# A fitted model's guesses for possibly hypothetical materials (not simulated directly)

Formula, Functional, Remark, Result
"interface of In0.5Al0.5As with In0.4375Al0.0625Ga0.5As, pseudomorphic on InP(001)", ML-HSE06+SOC, this method failed a lab check, Ec(In0.4375Al0.0625Ga0.5As) - Ec(In0.5Al0.5As) -0.43 eV
amorphous Pt72B15Al13, ML-r2SCAN, a learned potential made the glass, energy of formation from the elements -0.45 eV/atom